Rough figures, taken from calculations and perturbed at random

[approximate r2SCAN] zircon-type hafnium(IV) silicate, interstitial gallium (Ga_{i}) diffusion, +3 charge state: [0 0 1] migration barrier = 0.61 eV
[approximate HSE06] bulk 2H-tungsten(IV) sulfide, interstitial helium (He_{i}) diffusion, neutral: migration barrier in the (0 0 1) plane = 0.61 eV
[approximate HSE06] wurtzite zinc monoxide, vacancy-mediated sodium diffusion on the zinc sublattice, -3 charge state (remark: The guest and the vacancy have formal charges of one sign, so they may repel, and be kept together only by the definition): migration barrier in the (0 0 1) plane = 1.4 eV
[approximate r2SCAN] bixbyite diindium trioxide, interstitial platinum (Pt_{i}) diffusion, +2 charge state (remark: r2SCAN's barrier changed by +0.32 eV from the smaller supercell to the larger, so it may not be converged in the cell's size): migration barrier for 3D diffusion = 1.13 eV
[approximate HSE06] zinc-blende cadmium(II) telluride, interstitial potassium (K_{i}) diffusion, +1 charge state: migration barrier for 3D diffusion = 0.9 eV
[approximate r2SCAN] orthorhombic nickel monosilicide, vacancy-mediated platinum diffusion on the nickel sublattice: [0 1 0] migration barrier = 2.36 eV
[approximate r2SCAN] anatase titanium(IV) oxide, vacancy-mediated chlorine diffusion on the oxygen sublattice, +3 charge state (remark: The r2SCAN search in 96 sites also met a path whose top is at only about 1.5 eV): migration barrier for 3D diffusion = 2.17 eV
[approximate HSE06] polar orthorhombic hafnium(IV) oxide, interstitial copper (Cu_{i}) diffusion, +1 charge state: [0 0 1] migration barrier = 1.46 eV
[approximate r2SCAN] 4H-carborundum, interstitial molybdenum (Mo_{i}) diffusion, neutral (remark: The lowest form's or the saddle's largest moves, in the smaller cell and then in HSE06, add up to over 0.8 Å, so HSE06's value is less sure; If the spin changes on the way, to 2 unpaired electrons, the barrier in r2SCAN could be as low as 3.34 eV): migration barrier in the (0 0 1) plane = 3.14 eV
[approximate r2SCAN] zinc-blende ZnTe, interstitial hafnium (Hf_{i}) diffusion, +1 charge state, unpaired electrons: 3 (remark: The search reached its limit of time before it had tried every likely hop, so a lower path is likelier than usual; If the spin changes on the way, to 1 unpaired electrons, the barrier in r2SCAN could be as low as 0.99 eV): migration barrier for 3D diffusion = 1.73 eV
[approximate HSE06] zinc-blende aluminium arsenide, interstitial phosphorus (P_{i}) diffusion, +1 charge state: migration barrier for 3D diffusion = 0.97 eV
[approximate r2SCAN] zinc-blende ZnSe, interstitial silver (Ag_{i}) diffusion, +1 charge state: migration barrier for 3D diffusion = 0.11 eV
[approximate r2SCAN] rutile germanium(IV) oxide, interstitial indium (In_{i}) diffusion, +3 charge state (remark: In r2SCAN a form with the displaced host atom further from the guest, or the host further rearranged, lies up to 0.5 eV below the lowest compact form): [0 0 1] migration barrier = 0.68 eV
[approximate r2SCAN] Al2O3 (space group R-3c), Hf migration by the interstitial mechanism, corundum, charge +2: [0 0 1] migration barrier = 2.81 eV
[approximate r2SCAN] Si3N4 (space group P63/m), Al migration by the interstitial mechanism, β-phase, charge +3: [0 0 1] migration barrier = 0.39 eV
[approximate HSE06] diamond-cubic carbon, interstitial hydrogen (H_{i}) diffusion, -1 charge state: migration barrier for 3D diffusion = 2.29 eV
[approximate r2SCAN] bulk 2H-tungsten(IV) selenide, interstitial arsenic (As_{i}) diffusion, +1 charge state, unpaired electrons: 2 (remark: r2SCAN's barrier changed by -0.17 eV from the smaller supercell to the larger, so it may not be converged in the cell's size): migration barrier in the (0 0 1) plane = 0.29 eV
[approximate HSE06] rhombohedral lanthanum aluminium oxide, interstitial ruthenium (Ru_{i}) diffusion, +1 charge state, unpaired electrons: 1: migration barrier for 3D diffusion = 2.92 eV
[approximate HSE06] wurtzite beryllium monoxide, interstitial chromium (Cr_{i}) diffusion, neutral, unpaired electrons: 4: migration barrier for 3D diffusion = 1.91 eV
[approximate r2SCAN] monoclinic zirconium(IV) oxide, vacancy-mediated carbon diffusion on the oxygen sublattice, neutral: [0 1 0] migration barrier = 2.75 eV
[approximate r2SCAN] ordered zinc-blende SiGe, interstitial helium (He_{i}) diffusion, neutral: migration barrier for 3D diffusion = 1.05 eV
[approximate r2SCAN] GaSb (space group F-43m), Hf migration by the vacancy mechanism, zinc-blende, on Ga's site, paired with a vacancy of Ga, charge -2 (remark: At the lowest form or the saddle a carrier is only weakly bound, and spreads over much of the supercell): migration barrier for 3D diffusion = 1.54 eV
[approximate r2SCAN] InP (space group F-43m), Sb migration by the interstitial mechanism, zinc-blende, charge +3: migration barrier for 3D diffusion = 1.3 eV
[approximate r2SCAN] fcc metallic silver, vacancy-mediated zinc diffusion on the silver sublattice: migration barrier for 3D diffusion = 0.27 eV